ML estimates

Q: What does ML-DFT-HSE06 give for Hf4S3SbSc6Se8 (I4mm, tetragonal)?
A: The predicted electronic band gap Eg with SOC included is 0.00 eV.